formula	space group	case	theory	remark	result
antimony pentoxide	No. 15	300 K	ML-r²SCAN	-	isotope-pure lattice thermal conductivity (LTC) 16.9 W/m·K
La3ScN3	No. 123	(101) surface	ML-PBEsol	-	surface energy per unit area 1.03 J m-2
PbCO3	Pnma	P on O's site	ML-r²SCAN with HSE06 band edges	further charges may be stable	ε(+/0) − Ev 2.15 eV
DyLuZr2O7	No. 227	carriers: holes	ML-HSE06 with spin-orbit coupling where it matters, averaged at 300 K	-	⟨mh*⟩ (HSE06) 1.26 m₀